Output of a DFT surrogate for materials that may not exist (not simulated directly).

We ran ML-r²SCAN+rVV10 on MgAl2Cl8 [C2/c, No. 15] and found that its average electron effective mass is 0.48 m_0. We ran ML-r²SCAN+rVV10 with HSE06 band edges on palladium (001) in contact with β-silicon nitride-structured silicon nitride (10−10) and found that its Schottky barrier height for electrons is 4.00 eV. When amorphous Si0.68Ca0.32O0.59N0.72 is calculated with ML-r²SCAN+rVV10 (remark: a learned potential made the glass), the ΔEf is -2.07 eV per atom. We ran ML-r2SCAN meta-GGA on ZrAgSn2 [P4/nmm, No. 129] and found that its plasma frequency is 4.12 eV. When Ca2Au2Co [P-3m1, No. 164] is calculated with ML-r2SCAN meta-GGA, the predicted band gap is 0.00 eV. When a substitutional carbon impurity at the arsenic site in ordered Ca3Sb1.5As0.5 [P21/c, No. 14] is calculated with ML-r²SCAN with HSE06 band edges (remark: further charges may be stable), the (0/-) level relative to the valence band maximum is 0.71 eV. When Re in Cu at 500 K is calculated with ML-r2SCAN meta-GGA, the free energy of solute segregation to grain boundaries is -0.26 eV. When Ir3Pt5 [I-4m2, No. 119] is calculated with ML-r2SCAN meta-GGA, the predicted band gap is 0.00 eV. When a gallium arsenide/Al0.25Ga0.75As0.5Sb0.5 heterostructure (substrate: In0.1875Al0.8125As(001)) is calculated with ML-HSE06 + SOC (remark: this method failed a lab check), the conduction band offset ΔEc (positive if lower in GaAs) is 0.44 eV. We ran ML-r²SCAN+rVV10 with HSE06 band edges on Pnma tin monosulfide (100) on F-43m zinc sulfide (110) and found that its valence band offset ΔEv (positive if lower in ZnS) is 1.61 eV. We ran ML-r²SCAN+rVV10 on a Fm-3m barium selenide (100)/F-43m boron nitride (110) stack (remark: this method failed a lab check) and found that its W_sep is 0.42 J m⁻². When interstitial Al in BaZnAsF [P4/nmm] is calculated with ML-HSE06 hybrid DFT (remark: further charges may be stable), the (+/0) level relative to the valence band maximum is 1.06 eV. We ran ML-r²SCAN+rVV10 on amorphous Ta79B12Bi9 oxide (remark: a learned potential made the glass) and found that its Young's modulus is 83 GPa. We ran ML-HSE06 hybrid DFT on RbBiSiSe4 (10-2) [P21/c, No. 14] (from the bulk band edges) and found that its valence band maximum below the vacuum level is 5.44 eV. When La12SiO20 [I23, No. 197] is calculated with ML-G0W0 with spin-orbit coupling, the predicted band gap is 5.52 eV. We ran ML-r²SCAN+rVV10 with HSE06 band edges on a Pm-3m NdZn (110) contact on Cmcm yttrium borate (100) (remark: this method failed a lab check; 4f levels left out) and found that its Schottky barrier height for electrons is 2.20 eV. When AgGaS2 (13-1) [C2/c, No. 15] (from the bulk band edges) is calculated with ML-r²SCAN+rVV10, the valence band maximum below the vacuum level is 5.99 eV. We ran ML-r²SCAN+rVV10 with HSE06 band edges on P42/nmc zirconia (100) on Pbcn aluminum tantalate (010), lattice match 2 and found that its valence band offset ΔEv (positive if lower in AlTaO4) is -0.14 eV. When amorphous HfO2-TiO2-Ta2O5 (molar ratio 47.5:39.5:13) is calculated with ML-r2SCAN meta-GGA (remark: a learned potential made the glass), the static dielectric constant ε0 is 21.7. When Mg15CoO16 (0001) [R-3m, No. 166] is calculated with ML-r²SCAN+U, the γ_surf is 1.77 J m⁻². When bilayer NbNi2Se3 is calculated with ML-r²SCAN+rVV10 (remark: this method failed a lab check), the work of separation W_sep is 0.350 J m⁻². We ran ML-r2SCAN meta-GGA on a dilute Pt impurity in Ru [P63/mmc, No. 194] and found that its enthalpy of solution from the pure element is 0.10 eV. We ran ML-r²SCAN+rVV10 on Cu4SnP8 (231) [I41/a, No. 88] and found that its γ_surf is 0.99 J m⁻². When Ac2Au3 [Cmcm] is calculated with ML-r2SCAN meta-GGA, the predicted band gap is 0.00 eV.